Estimates from a network trained on simulations.

[ML-r²SCAN+rVV10] Bi8Te7 (P-3m1, no. 164): vibrational free energy at 600 K = -273 meV atom⁻¹
[ML-r2SCAN meta-GGA] CuMgAuGa (Cm, no. 8): T_vis of a 10 nm film = 24.1 %
[ML-r²SCAN+U] Na2Mg6V9Cr4O37 (P-1, no. 2): largest atom-resolved magnetic moment = 1.97 Bohr magnetons
[ML-r²SCAN+rVV10] Hf2P2S6 (R-3), at 300 K: phonon frequency at which cumulative κ_lat reaches 90% of the total = 81 1/cm
[ML-r²SCAN + SOC] Zn2Si15H14N6O4 (P1, no. 1): spin-splitting coefficient αVB = 0.0705 eV Å
[ML-r2SCAN meta-GGA] Al15Ru (Pm-3m, no. 221): imaginary part of the dielectric function at 633 nm = 34.5
[ML-r2SCAN meta-GGA] Hf4MnZn4Co4 (I4/mmm, no. 139): ε2 at 2 eV excluding the intraband (Drude) term = 22.0
[ML-r2SCAN meta-GGA] amorphous Ta25N75 (at.%) (remark: a learned potential made the glass): average bond length = 2.070 Å
[ML-r2SCAN meta-GGA] NbAl (Cmcm, no. 63): cohesive energy (E_coh) = 5.38 eV/atom
[ML-r²SCAN+rVV10 shifted to the HSE06 gap] Ba6USb2As2N2 (P63/mmc, no. 194): n (E ∥ c, λ = 589 nm) = 3.65
[ML-r2SCAN meta-GGA] Ti3In (Pm-3m, no. 221): ε2 at 5 eV excluding the intraband (Drude) term = 6.92
[ML-r²SCAN+rVV10] FI2 (C2/m): predicted Eg^SOC = 0.99 eV
[ML-r²SCAN+rVV10] PbGe3O8 (C222, no. 21): cohesive energy (E_coh) = 4.67 eV/atom
[ML-r2SCAN meta-GGA] Ce3Ti3Al3V3Rh (Pccm, no. 49): plasma frequency along the direction where it is lowest = 1.37 eV
[ML-r2SCAN meta-GGA] Sc2CoNi (P4/mmm, no. 123): second-order elastic constant C33 = 189 GPa
[ML-r2SCAN meta-GGA] TbBi5Pd6Pt12 (Fd-3m, no. 227): root-mean-square Fermi velocity = 3.08 ×10⁵ m/s